Crystal & Method & Unrelaxed work of separation W$_{sep}$ [J/m²] \\
\hline
1L-PbI$_{2}$/VSe$_{2}$ interface & ML-r2SCAN+rVV10 & 0.20 \\
1L-PtSe$_{2}$/Pd(111) interface & ML-r2SCAN+rVV10 & 1.69 \\
1L-HfSe$_{2}$/Pt(100) interface & ML-r2SCAN+rVV10 & 1.46 \\
1L-GeS/ZrC(100) interface & ML-r2SCAN+rVV10 & 1.03 \\
1L-GaTe/Td-MoTe$_{2}$ interface & ML-r2SCAN+rVV10 & 0.22 \\
1L-GeSe/Os(0001) interface & ML-r2SCAN+rVV10 & 2.48 \\
1L-BiOCl/Ti$_{3}$C$_{2}$Cl$_{2}$ interface & ML-r2SCAN+rVV10 & 0.21 \\
monolayer ZrNCl on ZrC(100) & ML-r2SCAN+rVV10 & 0.52 \\